Estimated by a model fitted to DFT

We ran ML-r²SCAN+rVV10 on MnSb (10-11) (P6_3/mmc) on a Ni3Sn4 (20-1) (C2/m) substrate and found that its W_sep is 2.2 J m⁻². When BaAg5 (0001) (P6/mmm) on an Ag (100) (Fm-3m) substrate is calculated with ML-r²SCAN+rVV10, the W_sep is 2.04 J m⁻².